Machine-learning estimates, not calculations

Compound, System, Method, Migration barrier [eV]
monoclinic ZrO₂, "Si diffusing interstitially, q=0", surrogate HSE06, 2.23